According to ML-r2SCAN+rVV10, the (001) face of B2MgSiAs4 (space group I-42m) has an E_surf of 1.1 J/m^2.
At the ML model of a dielectric-dependent hybrid + spin-orbit coupling level, KNbO3/PbTi0.5Ge0.5O3 on Ba0.5Sr0.5TiO3(001) (remark: this method failed a lab check) shows a valence band step from the second layer to the first layer of -0.9 eV.
At the ML-r²SCAN level, the (0001) face of WCr2HfC4 (space group P6_3/mmc) shows an E_surf of 2.7 J/m^2.
At the ML-r2SCAN+rVV10 level, a neutral Se vacancy in Y8NiCd3Se16 (space group P-4m2) (Se-rich) shows a defect formation energy of 2.6 eV.